Machine-learning estimates, not calculations

rhombohedral NiS(02-21)/SiO2(001) [P4_12_12] was studied in surrogate r2SCAN+rVV10 (remark: this method failed a lab check: work of separation), where its ideal work of separation (W_sep) equals 1.03 J/m².